Calculated results with some random noise added

When a defect pair of a substitutional B impurity at the Ga site and a substitutional Mn impurity at the Ga site in gallium nitride is calculated with approximate HSE06, the binding energy (positive if they attract) (between neutral defects) is 0.42 eV.
When a defect pair of a substitutional Ga impurity at the Mg site and interstitial H in magnesium oxide is calculated with approximate HSE06, the transition level above valence band (0/-2) is 6.25 eV.
We ran approximate HSE06 on Hf vacancy in HfO2 (space group Pca21) (remark: v_Hf(-4) may not be converged; v_Hf can rearrange into a lower defect) and found that its transition level above valence band (-2/-4) is 1.85 eV.
We ran approximate HSE06 on a defect pair of Sn at a substitutional site and interstitial Na in silicon and found that its binding energy (positive if they attract) (between neutral defects) is 0.28 eV.